A fitted model's guesses for materials that may not exist (not first-principles results)

ML-r²SCAN+rVV10 run on TeSeO5 (P-1) (remark: without LO-TO splitting) finished: highest optical phonon frequency at Γ = 912 cm^-1
ML-HSEsol run on MgAl3As3Se (Pmn2_1) (remark: without LO-TO splitting) finished: highest optical phonon frequency at Γ = 393 cm^-1
ML-r²SCAN run on Na2O2 (P-62m) (remark: without LO-TO splitting) finished: highest optical phonon frequency at Γ = 849 cm^-1
ML-r²SCAN+rVV10 run on cesium lead bromide Cs2PbBr6 (Fm-3m) (remark: without LO-TO splitting) finished: highest optical phonon frequency at Γ = 181 cm^-1
ML-r²SCAN+U run on Ca2AgGaGe4O12 (Cm) (remark: without LO-TO splitting) finished: highest optical phonon frequency at Γ = 854 cm^-1
ML-r²SCAN+rVV10 run on CaN2ClF7 (P1) (remark: without LO-TO splitting) finished: highest optical phonon frequency at Γ = 1673 cm^-1
ML-r²SCAN+rVV10 run on Ra4BeCd3Si4Te16 (C2) (remark: without LO-TO splitting) finished: highest optical phonon frequency at Γ = 465 cm^-1
ML-r²SCAN+rVV10 run on indium iron ruthenium fluoride In2FeRuF12 (C2/m) (remark: without LO-TO splitting) finished: highest optical phonon frequency at Γ = 645 cm^-1
ML-r²SCAN+rVV10 run on cesium yttrium beryllium telluride CsYBeTe3 (Cmcm) (remark: without LO-TO splitting) finished: highest optical phonon frequency at Γ = 441 cm^-1
ML-r²SCAN run on Al2BiP (I-42d) (remark: without LO-TO splitting) finished: highest optical phonon frequency at Γ = 419 cm^-1
ML-r²SCAN run on Sr2Co(BO3)2 (C2/m) (remark: without LO-TO splitting) finished: highest optical phonon frequency at Γ = 1260 cm^-1
ML-r²SCAN+rVV10 run on CsLuHgTe3 (P-1) (remark: without LO-TO splitting) finished: highest optical phonon frequency at Γ = 158 cm^-1